{"compound": "Bi (0001) contact to TiS3 monolayer", "method": "ML-r2SCAN+rVV10", "unrelaxed work of separation [J/m²]": 0.35}
{"compound": "ZrS3 (001) (P21/m)/InGaSb2 (001) (P-4m2) [zincblende (100)] interface", "method": "ML-r2SCAN+rVV10", "remark": "this method failed a lab check", "work of separation [J/m²]": 0.30}
{"compound": "orthorhombic In2PtLa(1 5 0)", "space_group": "Cmcm", "method": "ML-r2SCAN+rVV10", "work function [eV]": 3.60}
{"compound": "orthorhombic Sc2CaO4", "space_group": "Pmmn", "system": "scandium self-interstitial, at the allowed chemical potentials that minimize its formation energy", "method": "ML-r2SCAN with HSE06 band edges", "remark": "further charges may be stable", "formation energy with Fermi level in mid gap [eV]": -0.69}
{"compound": "monoclinic Cu2SiS3", "space_group": "Cc", "system": "fluorine substitutional on sulfur, at the allowed chemical potentials that minimize its formation energy", "method": "ML-r2SCAN with HSE06 band edges", "remark": "further charges may be stable", "formation energy with Fermi level in mid gap [eV]": 1.73}
{"compound": "a-SiLaTiOxNy (Si:La:Ti = 63:31:6, O:N = 90:10)", "method": "ML-HSE06", "remark": "a learned potential made the glass", "predicted gap with tail states [eV]": 4.33}
{"compound": "NaPtGaO4", "space_group": "Imma", "system": "(213) surface", "method": "ML-r2SCAN", "surface energy [J/m²]": 1.38}
{"compound": "Mg3Ru2CuSn3", "space_group": "P-62m", "method": "ML-r2SCAN", "phonon-limited resistivity at 300 K [μΩ cm]": 30.4}
{"compound": "tetragonal Ag4Lu", "space_group": "I4/m", "method": "ML-r2SCAN", "phonon-limited resistivity at 300 K [μΩ cm]": 8.4}
{"compound": "CaAl2C2", "space_group": "P63/mmc", "system": "(11-24) surface, from the bulk band edges", "method": "ML-r2SCAN", "ionization energy [eV]": 3.32}
{"compound": "Si0.71875Ge0.28125/Si0.28125Ge0.71875 heterojunction on Si0.875Ge0.125(001)", "method": "ML-HSE06 with spin–orbit coupling", "remark": "this method failed a lab check", "hole barrier from the first layer into the second [eV]": -0.46}
{"compound": "Rb2Pb(SeO4)2", "space_group": "R-3m", "system": "(11-20) surface", "method": "ML-r2SCAN", "surface energy [J/m²]": 0.31}